Calculated results with some random noise added

{"formula": "corundum (Al2O3)", "case": "Y atom occupying an Al site beside a F atom occupying an O site", "xc": "approximate HSE06", "remark": "some electrons of F_O–Y_Al(-2) may be the host's own", "-1/-2 ionization level above the VBM [eV]": 7.67}
{"formula": "silicon", "case": "C_Si-N_i pair", "xc": "approximate HSE06", "0/-1 charge-state transition energy above the VBM [eV]": 0.74}
{"formula": "cubic Y2O3", "sg": "Ia-3", "case": "Ca-on-Y substitution directly beside Hf at a site normally held by Y", "xc": "approximate HSE06", "remark": "at or just beyond a band edge in HSE06", "transition level above valence band (-1/-2) [eV]": 5.37}
{"formula": "Cu2O", "sg": "Pn-3m", "case": "Cu vacancy", "xc": "approximate HSE06", "remark": "the host may rearrange around v_Cu(0)", "0/-1 level, VBM-referenced [eV]": 0.77}